# Machine-learning estimates

[ML-r2SCAN+rVV10 with HSE06 band edges] strontium fluoride (110) (Fm-3m) covered by silver aluminate (10-10) (P63/mmc): ΔE_v (AgAlO2 relative to SrF2) = 3.07 eV
[ML-r2SCAN+rVV10 with HSE06 band edges] Ga2AsP(100) (P-4m2) [zincblende (110)] covered by copper gallium sulfide (110) (I-42d): ΔE_v (CuGaS2 relative to Ga2AsP) = -0.48 eV
[ML-r2SCAN+rVV10 with HSE06 band edges] P3121 AlPO4(0001) on P-3m1 CaMg2Bi2(01-11), fit 4: ΔE_v (AlPO4 relative to CaMg2Bi2) = -5.78 eV
[ML-r2SCAN+rVV10 with HSE06 band edges] titanium disulfide (0001) (P-3m1) covered by tungsten diselenide (0001) (P63/mmc): ΔE_v (WSe2 relative to TiS2) = 0.28 eV
[ML-r2SCAN+rVV10 with HSE06 band edges] beryllium oxide (0001)A (P63mc) covered by calcium fluoride (111) (Fm-3m): ΔE_v (CaF2 relative to BeO) = -1.85 eV
[ML-r2SCAN+rVV10 with HSE06 band edges] R3m InSe(0001) on P-3m1 Ag2BaS2(0001): ΔE_v (InSe relative to Ag2BaS2) = -0.52 eV
[ML-r2SCAN+rVV10 with HSE06 band edges] Fd-3m Ge(111) on P-3m1 La2O2Se(01-11): ΔE_v (Ge relative to La2O2Se) = 1.83 eV
[ML-r2SCAN+rVV10 with HSE06 band edges] Pnma PbCl2(100) on Pa-3 SrN2O6(100): ΔE_v (PbCl2 relative to SrN2O6) = 1.56 eV
[ML-r2SCAN+rVV10 with HSE06 band edges] gallium nitride (11-20) (P63mc) covered by titanium disulfide (0001) (P-3m1): ΔE_v (TiS2 relative to GaN) = 0.58 eV
[ML-r2SCAN+rVV10 with HSE06 band edges] platinum disulfide (0001) (P-3m1) covered by magnesium aluminate (100) (Fd-3m): ΔE_v (MgAl2O4 relative to PtS2) = -3.00 eV
[ML-r2SCAN+rVV10 with HSE06 band edges] Ba2ZnN2(001) (I4/mmm) covered by barium metasilicate (001) (P212121): ΔE_v (BaSiO3 relative to Ba2ZnN2) = -3.82 eV
[ML-r2SCAN+rVV10 with HSE06 band edges] lithium chloride (100) (Fm-3m) covered by BaPdS2(110) (Cmcm): ΔE_v (BaPdS2 relative to LiCl) = 3.34 eV